According to ML-r2SCAN+D4, a (001)-oriented surface of tetragonal HfSe in P4/nmm, No. 129 has a surface energy of 0.3 J/m². At the ML-r2SCAN level, a (001)-oriented surface of monoclinic Lu2ZnS4 in C2/m, No. 12 shows a surface energy of 0.4 J/m².